Rough figures, taken from calculations and perturbed at random

Q: What does approximate HSE06 give for the Lu_Hf substitutional defect paired with Sn substituting for Hf at nearest-neighbour distance in m-HfO2?
A: The energy gain upon Lu_Hf(-1) + Sn_Hf(-2) → Lu_Hf–Sn_Hf(-3) is 0.17 eV.